Predictions of a model fitted to DFT for known or invented materials

## tetragonal Al4Au2Pd [I4/mmm, tetragonal]
ML-r2SCAN results
bandwidth of hyperbolic dispersion: 0.000 eV